Q: What does ML-r2SCAN give for the a-SiO2/a-HfO2 heterostructure with a ternary oxide interlayer of 75 cation% Lu and 25 cation% Ti (remark: a learned potential made the glass; this method failed a lab check; the HfO2 is largely crystalline)?
A: The threshold-voltage change (ΔVTH) is -0.150 V.

Q: What does ML-r2SCAN give for orthorhombic As2 Bi1 Co2 Hf2 Ni4 Zr1 in Cmm2, no. 35?
A: The predicted Eg is 0.00 eV.